Rough figures, taken from calculations and perturbed at random

At the approximate HSE06 hybrid DFT level, the C_{O}–C_{O} pair in baddeleyite-type hafnium oxide (remark: C_O–C_O(+8) may not be converged; C_O–C_O(+6) may not be converged; the host may rearrange around C_O–C_O(+8); a level of C_O–C_O may be missing) shows a (8+/6+) thermodynamic transition level above the valence band edge of 0.1 eV.
According to approximate HSE06 hybrid DFT, the B_{C}–S_{C} pair in 4H-silicon carbide has a (0/−) thermodynamic transition level above the valence band edge of 2.8 eV.